{"compound": "CaKAsTe₃", "space_group": "P2₁/c, no. 14", "method": "ML-r2SCAN+rVV10", "universal anisotropy factor A_U": 1.02}
{"compound": "Np₂YCs₃F₁₂", "space_group": "Immm, no. 71", "method": "ML-r2SCAN meta-GGA", "universal anisotropy factor A_U": 0.99}
{"compound": "InHf₂O", "space_group": "R3̄m, no. 166", "method": "ML-r2SCAN meta-GGA", "universal anisotropy factor A_U": 1.00}
{"compound": "SnPd₂PtIn", "space_group": "I4mm, no. 107", "method": "ML-r2SCAN meta-GGA", "universal anisotropy factor A_U": 1.15}